Machine-learning estimates for real and hypothetical materials

Calculations on Li6Ho(BO3)3 in P21/c with ML-r2SCAN shifted to the HSE06 gap yield a birefringence at long wavelengths of 0.035.
With ML-r2SCAN+rVV10 shifted to the HSE06 gap, we obtain for Ra2AsCl in R-3m, no. 166 a birefringence at long wavelengths of 0.033.
Calculations on SnIn2Cs2GeTe6 in C2/m, no. 12 with ML-r2SCAN+rVV10 shifted to the HSE06 gap yield a birefringence at long wavelengths of 0.39.
Calculations on Rb2Cd2SnTe2H6O14 in P42mc with ML-r2SCAN shifted to the HSE06 gap yield a birefringence at long wavelengths of 0.0228.
With ML-r2SCAN+U shifted to the HSE06 gap, we obtain for the magnesium iron fluoride Mg3FeF9 in Pnma, no. 62 a birefringence at long wavelengths of 0.0147.
Calculations on CaCr2F8 in R3m with ML-r2SCAN shifted to the HSE06 gap yield a birefringence at long wavelengths of 0.0237.
With ML-r2SCAN shifted to the HSE06 gap, we obtain for LaSrAsO in Pmma, no. 51 a birefringence at long wavelengths of 0.38.
With ML-r2SCAN+rVV10 shifted to the HSE06 gap, we obtain for BiRb4SbBr12 in I41/amd, no. 141 a birefringence at long wavelengths of 0.039.
With ML-r2SCAN shifted to the HSE06 gap, we obtain for Sr2YMgF9 in P21/c a birefringence at long wavelengths of 0.0090.
With ML-r2SCAN+rVV10 shifted to the HSE06 gap, we obtain for Bi(TeO3)I in Pnma a birefringence at long wavelengths of 0.149.
With ML-r2SCAN shifted to the HSE06 gap + spin-orbit coupling, we obtain for RbKNa2I4 in P2/m a birefringence at long wavelengths of 0.0052.
Calculations on the potassium sodium cerium iodide K3NaCe2I12 in C2/m, no. 12 with ML-r2SCAN+rVV10 shifted to the HSE06 gap yield a birefringence at long wavelengths of 0.056.